These calculated values have been blurred a little, so none is exact

Crystal; System; Method; Binding energy (attraction positive) for In_Hf(-1) + Nb_Hf(+1) → In_Hf–Nb_Hf(0) [eV]
monoclinic HfO2; Nb occupying one Hf site paired with In substituting for Hf at nearest-neighbour distance; approximate HSE06; 0.09